Estimates for ideal, clean interfaces

VB2 (10-12) (P6/mmm)/C (0001) (P63/mmc); estimated r2SCAN+rVV10; work of separation W_sep: 1.07 J m-2
Tm (10-11) (P63/mmc)/HfO2 (101) (P42/nmc); estimated r2SCAN+rVV10 (remark: this method failed a lab check: work of separation); work of separation W_sep: 2.43 J m-2